{"formula": "Cu₃TbS₃", "sg": "Imm2", "xc": "ML-r2SCAN+rVV10", "shear modulus [GPa]": 37}
{"formula": "Y₂CdZrO₆", "sg": "R3", "xc": "ML-r²SCAN", "shear modulus [GPa]": 57}
{"formula": "GaTi2TaO8", "sg": "C2/c", "xc": "ML-r²SCAN", "shear modulus [GPa]": 92}
{"formula": "Co₄InO₈", "sg": "I4̄", "xc": "ML-r2SCAN+U", "shear modulus [GPa]": 57}
{"formula": "Cu₂SnGePbO₇", "sg": "Cmcm", "xc": "ML-r2SCAN+U", "shear modulus [GPa]": 53}
{"formula": "Ca₃Co₄As₄", "sg": "Fm3̄m", "xc": "ML-r²SCAN", "shear modulus [GPa]": 50}
{"formula": "LaMgGa", "sg": "P-62m", "xc": "ML-r2SCAN+rVV10", "shear modulus [GPa]": 39}
{"formula": "Sc₄ZrPd", "sg": "P4/mmm", "xc": "ML-r²SCAN", "shear modulus [GPa]": 33}
{"formula": "CdAl₂Pt₂O₇(OH)₂·H₂O", "sg": "Pna2₁", "xc": "ML-r²SCAN", "shear modulus [GPa]": 77}
{"formula": "Sr₂MgCrF₈", "sg": "P4₂/mnm", "xc": "ML-r2SCAN+U", "shear modulus [GPa]": 27}
{"formula": "Fe₅Co₂Al₇", "sg": "Cmmm", "xc": "ML-r²SCAN", "shear modulus [GPa]": 97}
{"formula": "Ca5Pd2In4", "sg": "Pbam", "xc": "ML-r²SCAN", "shear modulus [GPa]": 24}